Formula, Symmetry, Method, Poisson's ratio σ
Ba3Hf2MoO9, C2/m, ML-r2SCAN+U, 0.252
Y6Zn2C, Fm-3m, ML-r2SCAN, 0.234
Co3GaAl2, P4/mmm, ML-r2SCAN, 0.222
Y4NbZn2Se9, R-3m, ML-r2SCAN, 0.333